Learned estimates of DFT results (not first-principles results)

Task: estimate the ML-r2SCAN+rVV10 result for a film of orthorhombic Ti3B4(001) on hexagonal AlN(0001)A.
Answer: potential step due to the interface dipole -0.46 eV

Q: What does ML-r2SCAN shifted to the HSE06 gap + spin-orbit coupling give for monoclinic SrVTeO6 in P21/c?
A: The maximum theoretical PV efficiency for a 0.5-micrometer-thick absorber (direct absorption only) is 3.3 %.

Q: What does ML-DFT (r2SCAN) give for MgCoPdSn in F-43m?
A: The ρ_calc is 8.14 g cm⁻³.

Task: estimate the ML-hybrid DFT (HSE06) result for MgHgBa2S4 in I-42m.
Answer: electronic contribution to the polarizability 29.6 Å³ per formula unit

Q: What does ML-DFT (r2SCAN) give for YTaAl4Ge in P4/mbm?
A: The ρ_calc is 5.77 g cm⁻³.

Task: estimate the ML-DFT (r2SCAN) result for orthorhombic Zr3Ir in Cmcm.
Answer: B/G 3.30

Q: What does ML-r2SCAN+rVV10 and r2SCAN give for monoclinic Ba7LaHf2AgSe13 in P21/c?
A: The hole-polaron mass m_pol is 2.46 mₑ.

Q: What does ML-r2SCAN+rVV10 give for orthorhombic SrCaMgAsP in Cmc21?
A: The phonon free energy Fph(100 K) is 30.0 meV per atom.